Approximate values from a learned model for known or invented materials (not simulated directly).

We ran ML-DFT-r2SCAN on Lu3Co2Cd intermetallic in Cmmm and found that its K0 is 78 GPa.